Estimates, from a fitted model

ML-estimated ΔH_f [eV/atom]
RbIC2F2, -1.20
ScPRu, -1.27
HfAl1.04Zn1.96, -0.41
Ba3FeF9, -3.72
HfAl0.9Zn2.1, -0.40
Ca0.94Sr0.06CrO4, -2.44
Gd3Ni4, -0.38
Cs5Bi2I2Br9, -1.42
NaZnO2, -1.57
TbOBr (#59), -3.27
BaCl4Co, -1.96
Cu1.76Li0.04S, -0.28
PrDyO3 (#62), -3.81
LiPbI3, -0.89
ClF5, -0.71
MnNiF4, -2.62